Machine-learning estimates (not simulated directly).

SrCaZr2O6 (Cmmm) by ML-DFT-HSE06 => electronic dielectric constant 3.96
triclinic TlCo3Ni3Ga(As2O7)4 (P1) by ML-r2SCAN+U => bulk modulus 86 GPa
amorphous Si88N12 at 2.528 g/cm³ by ML-r2SCAN+rVV10 (remark: a learned potential made the glass) => per-atom formation energy 0.05 eV atom⁻¹
1L-WS2 contacted by NiTe2 by ML-r2SCAN+rVV10 => unrelaxed interfacial cleavage energy 0.29 J/m2
hexagonal Cr3(PO4)4 (P-62m) by ML-DFT-r2SCAN => bulk modulus 82 GPa
KTaO3/YLuO3 (substrate: PbSnO3(001)) by an ML model of a dielectric-dependent hybrid + SOC (remark: this method failed a lab check) => VBO (first layer relative to the second layer) -0.22 eV
Sb2S3 (Pnma), (100) surface, from the bulk band edges by ML-DFT-HSE06 => ionization energy 5.76 eV
Ir(111) on NiSi(210) (MnP structure) by ML-r2SCAN+rVV10 (remark: this method failed a lab check) => W_sep 4.06 J/m2
tetragonal BaHf2In2Bi12Pt4 (P4/mmm) by ML-DFT-PBEsol => shear modulus G 19.1 GPa
cubic LiV3N4(110) (Pm-3m) by ML-DFT-r2SCAN => vacuum work function 3.53 eV
monoclinic La2WO6 (Pc) by ML-r2SCAN+rVV10 => shear modulus G 54 GPa
SrMgAg (I4mm) by ML-DFT-r2SCAN => plasma frequency ω_p 5.22 eV
rhombohedral As2Te2O9 (R-3c) by ML-DFT-r2SCAN => estimated band gap 2.92 eV
orthorhombic La2(CN2)NCl (Cmmm), at 300 K by ML-DFT-r2SCAN => lattice thermal conductivity κ_pure of isotopically pure material 3.6 W/m-K
IrSi(011) (MnP structure)/Al3Sc(111) interface by ML-r2SCAN+rVV10 (remark: this method failed a lab check) => W_sep 2.89 J/m2
1L-MoSe2 contacted by Bi(01-12) by ML-r2SCAN+rVV10 with HSE06 band edges (remark: this method failed a lab check) => electron injection barrier 0.55 eV